# ML estimates for materials that may not exist

At the ML-r²SCAN level, SrCa2Au (P-43m) shows an intraband plasma frequency of 2.82 eV.

According to ML-HSE06+SOC, InP/Al0.8125Ga0.1875As on GaAs(001) (remark: this method failed a lab check) has a band offset CBM(Al0.8125Ga0.1875As) − CBM(InP) of 0.40 eV.

According to ML-r2SCAN+rVV10, the (21-30) surface of Ta2PtSe6 (P-6m2) has an electron work function of 5.38 eV.

At the ML-r2SCAN+rVV10 with HSE06 band edges level, Cu3Au(111) on Si3N4(0001) (β-silicon nitride type) shows an n-SBH of 3.91 eV.